Approximate values from a learned model for possibly hypothetical materials:

crystal & functional & remark & effective work function [eV] \\
\hline
SbSi$_3$ in contact with a-HfO$_2$, with 7 O/nm² at the interface & ML-r2SCAN meta-GGA & a learned potential made the glass; this method failed a lab check & 3.93 \\
LaNb in contact with a-HfO$_2$ & ML-r2SCAN meta-GGA & a learned potential made the glass; this method failed a lab check & 3.30 \\
AuRe in contact with a-Al$_2$O$_3$ & ML-r2SCAN meta-GGA & a learned potential made the glass; this method failed a lab check & 4.68 \\
crystalline AgTi in contact with a-ZrO$_2$ & ML-r2SCAN meta-GGA & a learned potential made the glass; this method failed a lab check & 3.68 \\
Al$_3$Pb in contact with a-SiO$_2$ & ML-r2SCAN meta-GGA & a learned potential made the glass; this method failed a lab check & 3.95 \\
crystalline RhTa on amorphous HfO2 & ML-r2SCAN meta-GGA & a learned potential made the glass; this method failed a lab check & 4.04 \\
Zr3Al on amorphous HfO2 & ML-r2SCAN meta-GGA & a learned potential made the glass; this method failed a lab check & 3.50 \\
WSi$_3$ in contact with a-HfO$_2$ & ML-r2SCAN meta-GGA & a learned potential made the glass; this method failed a lab check & 3.89 \\
crystalline AuAlN$_2$ in contact with a-HfSiO$_4$, with 2 O/nm² at the interface & ML-r2SCAN meta-GGA & a learned potential made the glass; this method failed a lab check & 4.82 \\
crystalline CrVN2 on amorphous Al2O3 with 2 O/nm² between them & ML-r2SCAN meta-GGA & a learned potential made the glass; this method failed a lab check & 4.79 \\
crystalline Nb$_3$YN$_4$ in contact with a-Al$_2$O$_3$, with 4.5 O/nm² at the interface & ML-r2SCAN meta-GGA & a learned potential made the glass; this method failed a lab check & 4.86 \\
Ru3Fe on amorphous Al2O3 & ML-r2SCAN meta-GGA & a learned potential made the glass; this method failed a lab check & 4.55 \\
crystalline Mg$_3$Mo in contact with a-HfO$_2$ & ML-r2SCAN meta-GGA & a learned potential made the glass; this method failed a lab check & 3.46 \\
Rh$_3$Hf in contact with a-HfSiO$_4$ & ML-r2SCAN meta-GGA & a learned potential made the glass; this method failed a lab check & 4.57 \\
crystalline Zr$_3$Nb in contact with a-ZrO$_2$ & ML-r2SCAN meta-GGA & a learned potential made the glass; this method failed a lab check & 3.60 \\
Ta$_3$Ba in contact with a-Al$_2$O$_3$ & ML-r2SCAN meta-GGA & a learned potential made the glass; this method failed a lab check & 3.27 \\
crystalline MoAlN2 on amorphous HfO2 with 2 O/nm² between them & ML-r2SCAN meta-GGA & a learned potential made the glass; this method failed a lab check & 4.22 \\
Sr$_3$Zn in contact with a-HfO$_2$ & ML-r2SCAN meta-GGA & a learned potential made the glass; this method failed a lab check & 3.23 \\
crystalline TaN in contact with a-SiO$_2$ & ML-r2SCAN meta-GGA & a learned potential made the glass; this method failed a lab check & 4.78 \\
crystalline Ni$_3$Ir in contact with a-Al$_2$O$_3$ & ML-r2SCAN meta-GGA & a learned potential made the glass; this method failed a lab check & 4.99 \\
crystalline Pd$_3$Zr in contact with a-ZrO$_2$, with 2 O/nm² at the interface & ML-r2SCAN meta-GGA & a learned potential made the glass; this method failed a lab check & 4.08 \\
crystalline Y on amorphous ZrO2 with 2 O/nm² between them & ML-r2SCAN meta-GGA & a learned potential made the glass; this method failed a lab check & 3.44 \\
PtV in contact with a-SiO$_2$ & ML-r2SCAN meta-GGA & a learned potential made the glass; this method failed a lab check & 4.48 \\
Ta$_3$Mg in contact with a-Al$_2$O$_3$ & ML-r2SCAN meta-GGA & a learned potential made the glass; this method failed a lab check & 3.45 \\
Ir$_3$Ga in contact with a-Al$_2$O$_3$ & ML-r2SCAN meta-GGA & a learned potential made the glass; this method failed a lab check & 4.64 \\
La3Ta on amorphous SiO2 & ML-r2SCAN meta-GGA & a learned potential made the glass; this method failed a lab check & 3.11 \\
Mo3Tl on amorphous ZrO2 & ML-r2SCAN meta-GGA & a learned potential made the glass; this method failed a lab check & 4.08 \\
crystalline TlCoN2 on amorphous HfO2 with 4.5 O/nm² between them & ML-r2SCAN meta-GGA & a learned potential made the glass; this method failed a lab check & 4.86 \\
La$_3$Au in contact with a-Al$_2$O$_3$ & ML-r2SCAN meta-GGA & a learned potential made the glass; this method failed a lab check & 3.39 \\
LaTa in contact with a-SiO$_2$ & ML-r2SCAN meta-GGA & a learned potential made the glass; this method failed a lab check & 3.10 \\
crystalline ZrN in contact with a-Al$_2$O$_3$ & ML-r2SCAN meta-GGA & a learned potential made the glass; this method failed a lab check & 3.02 \\
Ru3In on amorphous HfSiO4 & ML-r2SCAN meta-GGA & a learned potential made the glass; this method failed a lab check & 4.39 \\